Estimates, from a fitted model

Columns: ML-estimated stiffness coefficient C11 [GPa]; ML-estimated thermal conductivity [W/(cm K)]; ML-estimated Debye temperature [K]; ML-estimated bulk modulus [GPa]; ML-estimated atomic volume [Å³]
WTiV = 270, 0.251, 344, 191, 15.65
ZrI$_2$Cl = 32.5, 0.0154, 137, 15.7, 34.4
FeAlCu$_2$ (#225) = 148, 0.415, 367, 130, 12.44
Na$_{0.7}$Ca$_{0.3}$ = 13.7, 0.76, 179, 9.7, 41.0
HoCr2As3 = 178, 0.0313, 326, 96, 17.77
Mn0.89Au0.11 = 146, 0.110, 361, 102, 14.06
Ca0.6Sr0.4 (P63/mmc) = 24.8, 0.480, 189, 15.6, 48.0
Pt$_{0.86}$Rh$_{0.14}$ (#225) = 328, 0.51, 249, 270, 14.90
La$_{0.1}$Hf$_{0.9}$O$_{1.909}$ = 363, 0.0337, 437, 190, 11.98
Rb0.95Cs0.05O1.87 = 31.1, 0.0111, 173, 21.5, 21.5
Co0.02Ni0.98 = 261, 1.55, 471, 191, 10.93
TlHgF$_3$ = 80, 0.0075, 152, 45.5, 17.61
BaIr$_2$Si$_2$ = 227, 0.195, 282, 80, 20.1
GeAu = 117, 0.377, 182, 95, 18.70
Tb$_3$Cu$_6$As$_7$O$_{28}$ = 137, 0.0316, 387, 78, 13.01
Zn$_{0.74}$Fe$_{0.18}$Mg$_{0.08}$Al$_{1.99}$N$_{0.2}$O$_{3.8}$ = 278, 0.065, 730, 205, 9.74
Eu21La7Cr8O12 = 76, 0.0121, 194, 42.2, 25.3
SiAg = 138, 0.230, 306, 92, 17.46
Rb$_4$As$_{23}$ = 40.0, 0.0119, 169, 16.9, 28.8
W$_3$Ni$_{6.12}$Te$_{0.88}$ = 311, 0.110, 331, 207, 13.19
I$_2$O = 26.1, 0.0143, 135, 15.8, 28.6
K$_2$AgBiCl$_6$ (#225) = 41.7, 0.00435, 170, 25.8, 29.5
Rb$_2$BaAl$_2$IF$_9$ = 81, 0.0121, 278, 39.7, 17.85
CsAg$_3$Cl$_4$ = 32.8, 0.00251, 129, 20.8, 27.1